Note: every value here is a machine-learned estimate of the named method's result; none was calculated or measured. Some random noise has been added.

For the vacancy-dopant cluster C3AlV in germanium, the estimated HSE06 total complex binding energy (summed formation energies of the neutral constituents minus that of the neutral cluster) is 0.47 eV.
For the In/Si(111) heterointerface hosting C at a site normally held by Si (remark: an idealized interface), estimated r2SCAN gives the segregation energy per dopant atom as about -0.6 eV.
For a system consisting of the nearest-neighbour configuration of Br on the N sublattice and As on the N sublattice in cubic BN, the estimated HSE06 binding energy (neutral pair relative to its separate neutral parts, positive if bound) is about 0.78 eV.
The estimated r2SCAN best-site segregation energy for substitutional S on the Si site at the SrGe/Si(110) interface (remark: an idealized interface) is -3.2 eV.
Turning to a single Be atom replacing Si at the Re2P (relaxed from COD 9009204)/Si(001) interface (remark: an idealized interface), the estimated r2SCAN interfacial segregation energy amounts to -2.1 eV.
Estimated r2SCAN predicts the interfacial dopant segregation energy for H at an interstitial site sitting between the ScCu2Ga film and the Ge(001) surface (remark: an idealized interface) to be -1.5 eV.
The short answer is that the estimated HSE06 pair dissociation energy (energy needed to split the neutral pair into isolated neutral defects) for one vanadium atom in place of a host Te atom with an extra Co atom on the monolayer as its nearest neighbour in monolayer MoTe2 is about 1.73 eV.
Based on estimated HSE06, the pair dissociation energy (energy needed to split the neutral pair into isolated neutral defects) for N on the Si sublattice adjacent to substitutional Hf in Si (Fd-3m) is estimated at 1.99 eV.
Q: What is the estimated HSE06 sequential binding energy (energy with which the preformed neutral cluster holds one further neutral interstitial) for the defect in Si made by adding the Hf interstitial to the Te2V cluster? A: about 1.8 eV.
In the estimated HSE06 description of the vanadium interstitial and substitutional Ba side by side in germanium, the neutral-pair binding energy is 2.4 eV.
For Cr at an interstitial site at the LaGe/SiGe(001) interface (remark: an idealized interface), the estimated r2SCAN segregation energy (negative when the best interface site is more stable than a site inside the semiconductor) is -2.01 eV.
When the Ta_i defect and the Fe interstitial side by side in wurtzite ZnO (remark: all defects neutral) is treated with estimated HSE06, the binding energy is 1.5 eV.
The best-site segregation energy that estimated r2SCAN assigns to an interface between Gd and Si(001) containing the Se-on-Si substitution (remark: an idealized interface) is -4.77 eV.
[estimated HSE06] The binding energy (energy released when two neutral defects form a neutral pair) for the 1NN complex of P at a site normally held by As with Se at a site normally held by As in zinc-blende AlAs is about 0.58 eV.
Estimated r2SCAN relaxed separation work for an overlayer of TiAl(101) on anti-rutile-type Ti2N(101) with H impurities at 6.2e14 cm⁻² at the buried interface (remark: not checked against measurements): about 2.2 J/m².
